## Y(0001) bonded to rock salt-type LiCl(001)
ML-r2SCAN+rVV10 with HSE06 band edges results
Schottky barrier Φn: 2.4 eV

## Ag(111) on BaF2(110) (fluorite structure)
ML-r2SCAN+rVV10 with HSE06 band edges results
Schottky barrier Φn: 4.2 eV